1. Li2PtH6 (Fm-3m), interstitial Pt: ML-DD-RSH-CAM (remark: further charges may be stable) acceptor level (0/-) above Ev 4.64 eV
2. Bi₂Te₃(0001) [R3̄m]/MgRh₂O₄(111) [Fd3̄m] heterointerface: ML-r2SCAN+rVV10 with HSE06 band edges valence band offset (film relative to the substrate) 0.34 eV
3. uranium copper silicide UCu₂Si₂ (#139): ML-r²SCAN ħω_p 2.56 eV
4. FeAl₃Si₂(001) [Pbcn] contact to YPO₄(110) [I4₁/amd]: ML-r2SCAN+rVV10 with HSE06 band edges (remark: this method failed a lab check) electron barrier height 2.25 eV
5. Ga₂SiSe (#122), (211) face: ML-r2SCAN+rVV10 surface energy γ 0.90 J m-2
6. rubidium calcium bromide RbCaBr₃ (#62): ML-r2SCAN+rVV10 hole effective mass mp* 5.0 m_e
7. bilayer SiSb2Te4: ML-r2SCAN+rVV10 (remark: this method failed a lab check) work of adhesion 0.329 J m-2
8. Ba₃Fe₃PSi₂O₁₄ (#150): ML-HSE06 estimated energy band gap 3.78 eV
9. ErCo(CN)₆ (#194): ML-r²SCAN hole effective mass mp* 4.6 m_e
10. calcium palladium telluride CaPd₅Te₂ (#139): ML-r²SCAN ħω_p 3.43 eV
11. Sb₂Be(BO₃)₂F₂ (#141): ML-r²SCAN (remark: without LO-TO splitting) highest Γ-point phonon frequency 1377 cm-1
12. Ge(111) [Fd3̄m]/Bi₂Te₂S(0001) [R3̄m] heterointerface: ML-r2SCAN+rVV10 with HSE06 band edges valence band offset (film relative to the substrate) 0.82 eV